These calculated values have been blurred a little, so none is exact

Q: What does approximate HSE06 give for the C_O-S_O pair in monoclinic HfO2 (remark: a level of C_O–S_O may be missing)?
A: The binding energy (positive if they attract) (C_O(+1) + S_O(0) → C_O–S_O(+1)) is 1.82 eV.